Values estimated by a neural network (not first-principles results)

ML-HSE06 hybrid DFT run on LaTiTc2O6 (P1) finished: estimated band gap with spin-orbit coupling = 1.46 eV